Read every value below as a machine-learned estimate of what the stated method would give, not as a calculation or measurement. Some random noise has been added.

The Eb for neutral pair from neutral constituents (positive if bound) obtained with ML-predicted HSE06 for As on O's site next to P on O's site in wurtzite BeO (P63mc) is 2.94 eV.
In this work, the binding energy (positive if they attract) (between neutral defects) for oxygen on the arsenic site paired with hydrogen on the arsenic site in CuAu-I ordered InGaAs2 (P-4m2, ordered mixed crystal) at the ML-predicted HSE06 level is 0.4 eV.
We consider a Ca-for-Si substitution adjacent to C in an interstitial position (Ca_Si–Cᵢ) in alpha-quartz SiO₂, for which the ML-predicted HSE06 association energy (neutral defects, energy released on pairing) is 4.6 eV.
Result for a nearest-neighbor Mo(Al)–Ag(i) pair in theta-aluminum(III) oxide, ML-predicted HSE06 level, binding energy (positive if they attract) (between neutral defects): 0.8 eV.
The ML-predicted HSE06 number for the E$_{bind}$ for neutral defects (energy released on pairing) of a defect pair of interstitial Pt and interstitial Zn (Pt$_\text{i}$–Zn$_\text{i}$) in tetragonal STO (I4/mcm, No. 140) is 0.85 eV.
We consider the C_i–Mn_Mo center in molybdenite (MoS2) (P63/mmc), for which the ML-predicted HSE06 binding energy (positive if they attract) (between neutral defects) is 1.0 eV.
What does ML-predicted HSE06 give for the pair binding energy (positive = bound) for neutral pair from neutral constituents of Bi on O's site next to C on Ga's site in β-Ga2O3 (C2/m)? 2.0 eV.
The table lists the ML-predicted HSE06 pair binding energy (positive if bound) for neutral pair from neutral constituents for a phosphorus-on-boron substitution neighboring tungsten at an interstitial site in h-BN as 2.4 eV.
Q: What is the ML-predicted HSE06 E_bind (positive = bound) for neutral pair from neutral constituents for the Bi_O–C_Ce pair in ceria (CeO₂)? A: 7.5 eV.
The short answer is that the ML-predicted HSE06 binding energy (positive if they attract) (between neutral defects) for a vacancy of Si next to In on Si's site in 3C-SiC (F-43m) is about 0.9 eV.
The binding energy Eb (> 0 is attractive) for neutral defects that ML-predicted HSE06 assigns to a pair made of an In-site vacancy and substitutional La on the In site in zincblende indium phosphide is about 0.91 eV.
We report the ML-predicted HSE06 binding energy of the complex (neutral defects, energy released on pairing) for S on O's site next to interstitial Zn in HfSiO4 (I41/amd) as 0.33 eV.
The predicted E$_{bind}$ (energy released on pairing) for neutral defects for the Fe–Co complex (Fe$_\text{i}$–Co$_\text{i}$) in cubic ZnTe, using ML-predicted HSE06, is 2.2 eV.
The ML-predicted HSE06 result for the complex binding energy (neutral defects, positive = bound) of the (Cu_i + N_O) complex in rutile (TiO2) is about 2.71 eV.
Result for a bromine–indium defect pair (Br_Te–In_Zn) in zinc-blende ZnTe, ML-predicted HSE06 level, binding energy (positive if they attract) (between neutral defects): about 0.4 eV.
With exchange and correlation described by ML-predicted HSE06, the binding energy (positive if they attract) (between neutral defects) for the (As(O) + Nb(i)) complex in cubic scandium sesquioxide (Ia-3) is 3.5 eV.
Next is the As-W pair (As_O–W_i) in beta-Ga2O3, where ML-predicted HSE06 puts the E_b for neutral defects (energy released on pairing) at about 2.60 eV.
